To the reader: each result here is what a machine-learned model estimates the named functional would give, not a calculation or measurement. Some random noise has been added.

Entry for the O interstitial at the junction of AuZn (relaxed from COD 1510322) and Ge(001) (remark: an idealized interface): ML-r2SCAN segregation energy per dopant atom = -1.2 eV.
The ML-HSE06 number for the pair binding energy of O at a site normally held by F as a nearest neighbour of C on the F sublattice in CaF2 (Fm-3m) (remark: all defects neutral) is about 4.6 eV.
The ML-HSE06 functional places the binding energy (energy released when two neutral defects form a neutral pair) for a defect pair in monolayer MoTe2 with O occupying one Mo site next to an extra Au atom on the monolayer at 1.51 eV.
The predicted segregation energy (negative when the best interface site is more stable than a site inside the semiconductor) for the Sb_Si substitutional defect in the interfacial region of V5Si3/SiGe(110) (remark: an idealized interface), using ML-r2SCAN, is -1.01 eV.
Modelling a defect pair in silicon with a substitutional Co atom next to a single Sb atom replacing Si with ML-HSE06, one finds that the defect binding energy (pair and separate parts all uncharged, positive means bound) is 1.40 eV.
Q: What is the ML-HSE06 defect-defect binding energy for Co on the Ge sublattice as a nearest neighbour of an extra Zn atom between lattice sites in SiGe, ordered as zinc blende (the real alloy is random) (remark: all defects neutral)? A: 2.4 eV.
Estimated segregation energy (dopant energy at the best interface site minus that inside the semiconductor) for the V3Ge/Si(111) heterointerface hosting Sn substituting for Si (remark: an idealized interface) (ML-r2SCAN): -0.1 eV.
If ML-r2SCAN is used for the W(110)/V-ended A15-type V3Si(001) boundary decorated with 10.3 atoms/nm² of S (remark: not checked against measurements), the resulting interfacial work of separation (both surfaces relaxed, impurity retained by the one that binds it more strongly) is 1.9 J/m².
The interstitial trapping energy (energy before capture minus energy after, neutral charge states throughout) for a single Zn interstitial trapped by the vacancy-centred In4V cluster in Si (Fd-3m), according to ML-HSE06, is about 1.35 eV.
Modelling an interface between Sc (hcp) and Ge(110) containing interstitial Nb (remark: an idealized interface) with ML-r2SCAN, one finds that the dopant segregation energy (positive if the dopant prefers the semiconductor interior to every interface site) is -2.36 eV.
Question: For an extra Na atom between lattice sites with an interstitial Li atom as its nearest neighbour in SrTiO3 (I4/mcm), what is the neutral binding energy (referenced to the two isolated neutral defects, positive if pairing is favoured) in ML-HSE06? Answer: 0.7 eV.
For reference, the ML-r2SCAN bulk-to-interface transfer energy (dopant energy at the best interface site minus that in the semiconductor) for P occupying one Si site at the interface between Au2Ga and Si(001) (remark: an idealized interface) is about -0.7 eV.
Our ML-r2SCAN estimate of the relaxed film-substrate work of separation for the Rh(111)/Sr2TiO4(001) (K2NiF4 structure) interface with B at a coverage of 0.42 ML (remark: not checked against measurements) is 2.4 J/m2.
Note that the ML-r2SCAN segregation energy (minimum dopant energy over interface sites minus its energy within the semiconductor) for an interstitial Sc atom at an interface site in the V3B2/Si(001) stack (remark: an idealized interface) is -2.89 eV.
The table lists the ML-r2SCAN segregation energy (final minus initial energy as the dopant leaves the semiconductor interior for the best interface site) for the Be-on-Si substitution in the interfacial region of La5Si3/SiGe(001) (remark: an idealized interface) as -0.75 eV.
The segregation energy per atom (most stable interface position minus a position inside the semiconductor) obtained with ML-r2SCAN for interstitial N placed at the Lu3Si5-on-Ge(001) interface (remark: an idealized interface) is -2.86 eV.
